Surrogate-model predictions

monoclinic hafnia [P2_1/c], N_i–F_i center
functional: surrogate HSE06
remark: shallow levels aren't counted
trap level E_t − E_v (3+/2+): 0.38 eV